Estimated by a model fitted to DFT

Crystal & Method & Remark & Work of separation W_sep [J/m^2] \\
\hline
film of CsCl-type YAg(110) on cubic Mo₃Ga(110) & surrogate r2SCAN+rVV10 & - & 3.2 \\
film of B2 SmRh(100) on tetragonal TaO₂(100) & surrogate r2SCAN+rVV10 & - & 2.34 \\
film of orthorhombic YCrO₃(001) on rhombohedral LiCoO₂(0001) & surrogate r2SCAN+rVV10 & - & 0.91 \\
film of cubic YbHg(100) on cubic TiRu(111) & surrogate r2SCAN+rVV10 & - & 2.97 \\
film of monoclinic NbAs₂(001) on monoclinic V₂O₅(001) & surrogate r2SCAN+rVV10 & this method failed a lab check: work of separation & 2.14 \\
film of body-centered cubic Nb(110) on tetragonal Mo₂N(101) & surrogate r2SCAN+rVV10 & - & 4.73 \\
film of body-centered cubic W(111) on trigonal SrMg₂As₂(0001) & surrogate r2SCAN+rVV10 & this method failed a lab check: work of separation & 2.87 \\
P6/mmm SrAg5(0001) on Pcca BiGaO3(010) & surrogate r2SCAN+rVV10 & this method failed a lab check: work of separation & 1.49 \\
film of CrSi2-type NbGe₂(0001) on rhombohedral Fe₂O₃(0001) & surrogate r2SCAN+rVV10 & this method failed a lab check: work of separation & 2.13 \\
film of tetragonal CoPt(001) on orthorhombic Rb₂Se₃(110) & surrogate r2SCAN+rVV10 & this method failed a lab check: work of separation & 1.7 \\
I4/mmm Pt2Si(112) on Cmcm InVO4(001) & surrogate r2SCAN+rVV10 & this method failed a lab check: work of separation & 1.93 \\
film of hexagonal Zr(10-11) on anti-ThCr2Si2-type La₂BiO₂(103) & surrogate r2SCAN+rVV10 & - & 2.14 \\